{"compound": "CdCa4InO7 (cadmium calcium indium oxide)", "space_group": "P1", "method": "ML-r2SCAN+U", "vibrational free energy (100 K) [meV/atom]": 49}
{"compound": "La3C20", "space_group": "Cmmm", "method": "ML-DFT-r2SCAN", "vibrational free energy (100 K) [meV/atom]": 133}